potassium magnesium fluoride (110)/gadolinium scandate (001) heterojunction, fit 2 by ML-r2SCAN+rVV10 with HSE06 band edges (remark: 4f levels left out) → VBM of KMgF3 relative to GdScO3 -3.88 eV